Estimated by a model fitted to DFT

{"compound": "fcc Al (111) deposited on trigonal SnS2 (0001)", "method": "surrogate r²SCAN+rVV10", "remark": "this method failed a lab check: work of separation", "work of separation [J/m²]": 1.5}
{"compound": "cubic BaSe (100) deposited on 4H-CdBr2 (0001)", "method": "surrogate r²SCAN+rVV10", "work of separation [J/m²]": 0.26}
{"compound": "F-43m ScPtSb(110) on Pa-3 MgSe2(110)", "method": "surrogate r²SCAN+rVV10", "work of separation [J/m²]": 1.77}
{"compound": "Heusler Co2MnGe (110) deposited on tetragonal MgH2 (110)", "method": "surrogate r²SCAN+rVV10", "remark": "this method failed a lab check: work of separation", "work of separation [J/m²]": 1.49}
{"compound": "P63/mmc Tc(10-11) on Pnma YScO3(110)", "method": "surrogate r²SCAN+rVV10", "remark": "this method failed a lab check: work of separation", "work of separation [J/m²]": 1.83}
{"compound": "β-Ta2N (0001) deposited on rhombohedral MgTiO3 (0001)", "method": "surrogate r²SCAN+rVV10", "remark": "this method failed a lab check: work of separation", "work of separation [J/m²]": 3.18}
{"compound": "cubic Si (110) deposited on orthorhombic TlF (001)", "method": "surrogate r²SCAN+rVV10", "work of separation [J/m²]": 1.11}
{"compound": "rhombohedral LaCuO3 (10-14) deposited on tetragonal InGaP2 (112) [zincblende (110)]", "method": "surrogate r²SCAN+rVV10", "remark": "this method failed a lab check: work of separation", "work of separation [J/m²]": 2.53}
{"compound": "P42/mnm MgTa2O6(100) on F-43m BP(100)", "method": "surrogate r²SCAN+rVV10", "work of separation [J/m²]": 1.97}
{"compound": "cubic PdCu3 (110) deposited on rhombohedral InF3 (0001)", "method": "surrogate r²SCAN+rVV10", "remark": "this method failed a lab check: work of separation", "work of separation [J/m²]": 0.89}
{"compound": "P63/mmc WS2(0001) on P63/mmc AgCoO2(0001)", "method": "surrogate r²SCAN+rVV10", "work of separation [J/m²]": 0.95}
{"compound": "body-centered tetragonal In (101) deposited on cubic AlAs (110)", "method": "surrogate r²SCAN+rVV10", "remark": "this method failed a lab check: work of separation", "work of separation [J/m²]": 0.73}
{"compound": "hexagonal Sc5Ge3 (0001) deposited on orthorhombic La4O4Se3 (100)", "method": "surrogate r²SCAN+rVV10", "remark": "this method failed a lab check: work of separation", "work of separation [J/m²]": 1.91}
{"compound": "cubic HfW2 (111) deposited on monoclinic ZrSe3 (001)", "method": "surrogate r²SCAN+rVV10", "remark": "this method failed a lab check: work of separation", "work of separation [J/m²]": 3.34}
{"compound": "cubic GaP (110) deposited on loellingite FeAs2 (010)", "method": "surrogate r²SCAN+rVV10", "work of separation [J/m²]": 1.6}
{"compound": "α-silicon nitride-type Si3N4 (0001)–Cd (0001) interface", "method": "surrogate r²SCAN+rVV10", "remark": "this method failed its lab check", "work of separation [J/m²]": 0.68}
{"compound": "cubic TiCoSb (110) deposited on perovskite CaSnO3 (010)", "method": "surrogate r²SCAN+rVV10", "work of separation [J/m²]": 2.2}
{"compound": "Pm-3m TbHg(100) on Fm-3m ScSe(100)", "method": "surrogate r²SCAN+rVV10", "work of separation [J/m²]": 1.63}
{"compound": "F-43m SiC(111)A on P-3m1 SrMg2N2(0001)", "method": "surrogate r²SCAN+rVV10", "work of separation [J/m²]": 2.78}
{"compound": "KCl (110)–Os (0001) interface", "method": "surrogate r²SCAN+rVV10", "remark": "this method failed a lab check: a work of adhesion's change between two substrates", "work of separation [J/m²]": 0.58}
{"compound": "trigonal TiSe2 (0001) deposited on rhombohedral KNdS2 (10-11)", "method": "surrogate r²SCAN+rVV10", "remark": "this method failed a lab check: work of separation", "work of separation [J/m²]": 0.29}
{"compound": "P-43m Cu3VS4(110) on Pnma YScO3(100)", "method": "surrogate r²SCAN+rVV10", "work of separation [J/m²]": 1.11}
{"compound": "Fm-3m Ir(111) on I4/mmm Na4OI2(001)", "method": "surrogate r²SCAN+rVV10", "remark": "this method failed a lab check: work of separation", "work of separation [J/m²]": 0.64}
{"compound": "hexagonal NbN (10-12) deposited on orthorhombic Ta3S2 (010)", "method": "surrogate r²SCAN+rVV10", "work of separation [J/m²]": 2}
{"compound": "Pm-3m VTc(110) on R-3m Sb(0001)", "method": "surrogate r²SCAN+rVV10", "work of separation [J/m²]": 1.91}
{"compound": "rhombohedral ZnSnO3 (11-20) deposited on tetragonal Si3Ge (112) [diamond structure (110)]", "method": "surrogate r²SCAN+rVV10", "work of separation [J/m²]": 2.95}
{"compound": "trigonal Ti2O (10-10) deposited on aragonite-type NdBO3 (011)", "method": "surrogate r²SCAN+rVV10", "remark": "this method failed a lab check: work of separation", "work of separation [J/m²]": 2.26}
{"compound": "P3121 GeO2(10-10) on Fd-3m MgAl2O4(111)", "method": "surrogate r²SCAN+rVV10", "work of separation [J/m²]": 2.68}
{"compound": "corundum-type Mg4Nb2O9 (0001) deposited on rhombohedral Ga2O3 (0001)", "method": "surrogate r²SCAN+rVV10", "work of separation [J/m²]": 2.56}
{"compound": "cubic HfW2 (100) deposited on rhombohedral Ti5Al2C3 (0001)", "method": "surrogate r²SCAN+rVV10", "work of separation [J/m²]": 4.32}
{"compound": "bcc Mo (100) deposited on orthorhombic AlTaO4 (001)", "method": "surrogate r²SCAN+rVV10", "remark": "this method failed a lab check: work of separation", "work of separation [J/m²]": 1.87}
{"compound": "rock-salt ThP (100) deposited on orthorhombic Pt2Ge3 (100)", "method": "surrogate r²SCAN+rVV10", "work of separation [J/m²]": 2.13}